{"compound": "Fe6AlZn (201)", "space_group": "P4/mmm", "method": "ML-r2SCAN", "vacuum work function [eV]": 4.36}
{"compound": "AlSiP", "space_group": "P3m1", "system": "Te substitutional on P, in the growth that favours it most", "method": "ML-r²SCAN with HSE06 band edges", "remark": "further charges may be stable", "energy of defect formation with the Fermi level at the gap centre [eV]": 0.48}